Estimated by a model fitted to DFT

diamond cubic Si [Fd-3m], S_Si-Fe_i pair | ML-HSE06 (remark: shallow levels aren't counted) | (+1/0) level measured from the valence band maximum: 0.68 eV
α-Al2O3, substitutional Sn on the Al site next to Ge on the Al sublattice | ML-estimated HSE06 (remark: shallow levels aren't counted) | ε(-2/-4) above the valence band maximum: 7.93 eV
alpha-BeO, nearest-neighbour pair of one F atom in an interstitial position and the Nb-on-Be substitution | ML-estimated HSE06 (remark: shallow levels aren't counted) | (0/-1) level measured from the valence band maximum: 7.37 eV
m-HfO2, Li_Hf-N_i complex | estimated HSE06 (remark: shallow levels aren't counted) | +2/0 level, VBM-referenced: 1.16 eV
zinc-blende InP [F-43m], N_P-Sr_In pair | ML-estimated HSE06 (remark: shallow levels aren't counted) | ε(+1/-1) − E_V: 0.06 eV
monoclinic ZrO2, Ga_Zr substitutional defect with Li occupying one Zr site as its nearest neighbour | ML-estimated HSE06 (remark: shallow levels aren't counted) | transition level above valence band (0/-1): 1.12 eV
rhombohedral LaAlO3 [R-3c], Cu_La substitution paired with In in place of one Al atom | surrogate HSE06 (remark: shallow levels aren't counted) | transition level above valence band (0/-1): 1.06 eV
cubic BN, complex of substitutional F on the N sublattice and a V_B vacancy | ML-estimated HSE06 (remark: shallow levels aren't counted) | 0/-1 level, VBM-referenced: 3.22 eV